Within ML-r2SCAN with HSE06 band edges, Na on K's site in K3Nb3Si2IrO15 in P21/c (in the growth that favours it most) (remark: further charges may be stable) is found to have a ΔH_f (E_F = E_VBM + E_g/2) of 0.09 eV.
Within ML-DFT (r2SCAN), FeSi3 in contact with amorphous ZrO2, interfacial oxygen 7 nm⁻² (remark: a learned potential made the glass; this method failed a lab check) is found to have an EWF of 3.97 eV.